Learned estimates of DFT results for real and hypothetical materials.

We ran ML-DFT (r2SCAN) on the (221) cubic CaHg surface in Pm-3m and found that its work function Φ is 3.00 eV.